Surrogate-model predictions

Within estimated HSE06, Cu on the Hf sublattice with substitutional Y on the Hf site as its nearest neighbour in HfO2 (Pca21) (remark: shallow levels aren't counted) is found to have a position of the -1/-2 level above the VBM of 1.43 eV. Within ML-estimated HSE06, the nearest-neighbour pair of Te on the N sublattice and a single C interstitial in wurtzite GaN (remark: shallow levels aren't counted) is found to have a thermodynamic +3/+2 level above the valence band of 0.64 eV. The Ta_Ge-H_i pair in alpha-quartz GeO2 was studied in surrogate HSE06 (remark: shallow levels aren't counted), where its ε(+2/0) above the valence band maximum equals 3.55 eV. A complex of the Ga_C substitutional defect and P substituting for Si at nearest-neighbour separation in 4H-SiC was studied in ML-estimated HSE06 (remark: shallow levels aren't counted), where its ε(+1/0) above the valence band maximum equals 0.72 eV. Within ML-estimated HSE06, Fe on the Al sublattice as a nearest neighbour of one Li atom in place of a host Al atom in wurtzite AlN (P63mc) (remark: shallow levels aren't counted) is found to have a ε(-1/-2) referenced to the valence band edge of 1.94 eV. A nearest-neighbor pair of an extra, interstitial Fe atom and a F atom at an interstitial site in monoclinic ZrO2 was studied in ML-estimated HSE06 (remark: shallow levels aren't counted), where its transition level for +2/+1 relative to the VBM equals 1.86 eV. P on the Al sublattice adjacent to one N atom in place of a host O atom in θ-Al2O3 was studied in ML-HSE06 (remark: shallow levels aren't counted), where its transition level above valence band (+2/+1) equals 0.49 eV. A Li atom occupying a Mo site beside Cl in place of one S atom in 2H-MoS2 (P63/mmc) was studied in ML-predicted HSE06 (remark: shallow levels aren't counted), where its energy of the 0/-1 transition above the valence band top equals 0.33 eV. A single Ag atom replacing Si next to a single Ag atom replacing Si in silicon was studied in ML-HSE06 (remark: shallow levels aren't counted), where its ε(-1/-2) above the valence band maximum equals 1.05 eV. Within ML-predicted HSE06, one Se atom in place of a host As atom paired with Na at a site normally held by Ga at nearest-neighbour distance in ZB GaAs (remark: shallow levels aren't counted) is found to have a transition level above valence band (0/-1) of 0.07 eV. Substitutional W on the Zr site and a single Be interstitial on neighbouring sites in Hf0.5Zr0.5O2 in hafnia's polar orthorhombic form, with Hf and Zr in alternate (001) planes was studied in ML-estimated HSE06 (remark: shallow levels aren't counted), where its transition level above valence band (+4/+3) equals 2.94 eV. Within ML-estimated HSE06, the N_B-V_N complex in bulk hexagonal BN (remark: shallow levels aren't counted) is found to have a transition level above valence band (-1/-2) of 5.25 eV. Within ML-HSE06, a single Zr atom replacing Si next to Ba occupying one Si site in β-Si3N4 (remark: shallow levels aren't counted) is found to have a location of ε(+2/+1) above the valence band edge of 0.11 eV. Within surrogate HSE06, the F_O-Fe_Sn complex in rutile SnO2 (remark: shallow levels aren't counted) is found to have a +2/+1 thermodynamic level (from VBM) of 0.49 eV. Within estimated HSE06, the Ge_Si-Y_Si pair in low quartz (SiO2) (remark: shallow levels aren't counted) is found to have a E(+1/0) − E_VBM of 0.97 eV. Within surrogate HSE06, one Ca atom in place of a host La atom with Co at an interstitial site as its nearest neighbour in rhombohedral LaAlO3 (remark: shallow levels aren't counted) is found to have a ε(-1/-2) above the valence band maximum of 5.27 eV.